# Neural-network predictions for real and hypothetical materials

| compound | space group | system | method | remark | result |
|---|---|---|---|---|---|
| amorphous Si–Ca–Ge–O–N (26.9 at.% Si, 6.6 at.% Ca, 5.5 at.% Ge, 40.3 at.% O and 20.7 at.% N) | - | - | ML-r²SCAN+rVV10 | a learned potential made the glass | E-modulus 106 GPa |
| C26H18I2N2Pd | P-1 | C-on-I antisite | ML-r²SCAN with HSE06 band edges | further charges may be stable | charge-state transition level (+1/0) referenced to the VBM 0.3 eV |